At the ML-r2SCAN+rVV10 with HSE06 band edges level, Se<sub>S</sub> in BS (R-3m) (in the growth that favours it most) (remark: further charges may be stable) shows a formation energy with Fermi level in mid gap of 0.2 eV.